# Values estimated by a neural network (not first-principles results)

AcGd2Y3S9 (P63/mcm), Br on S's site by ML-HSE06 (remark: further charges may be stable) → trap level E_t − E_v (+/0) 2.35 eV
calcium tantalum oxide Ca3Ta2O8 (No. 88), Mo_Ta defect by ML-r²SCAN with HSE06 band edges (remark: further charges may be stable) → trap level E_t − E_v (+/0) 3.69 eV
copper gallium aluminum selenide Cu3GaAl2Se6 (No. 5), Mg_Cu defect by ML-HSE06 (remark: further charges may be stable) → trap level E_t − E_v (+/0) 1.88 eV
AlZnAgBaTe4 (No. 82), Ba_Zn defect by ML-r²SCAN with HSE06 band edges (remark: further charges may be stable) → trap level E_t − E_v (+/0) 0.01 eV